* interface of Al0.875Ga0.125As0.8125Sb0.1875 with InxAl1−xAs (x = 0.375), pseudomorphic on In0.25Al0.75P(001): ML-HSE06+SOC (remark: this method failed a lab check) electron barrier from the first layer into the second 0.10 eV
* interface of ZnO with In0.3125Al0.4375Ga0.25N, pseudomorphic on GaN(0001): ML-HSE06+SOC (remark: this method failed a lab check) electron barrier from the first layer into the second -0.03 eV
* interface of AlxGa1−xN (x = 0.125) with InxAl1−xN (x = 0.3125), pseudomorphic on GaN(0001): ML-HSE06+SOC (remark: this method failed a lab check) electron barrier from the first layer into the second -0.35 eV
* interface of In0.125Al0.875As0.5Sb0.5 with AlxGa1−xSb (x = 0.75), pseudomorphic on GaAs(110): ML-HSE06+SOC (remark: this method failed a lab check) electron barrier from the first layer into the second -0.02 eV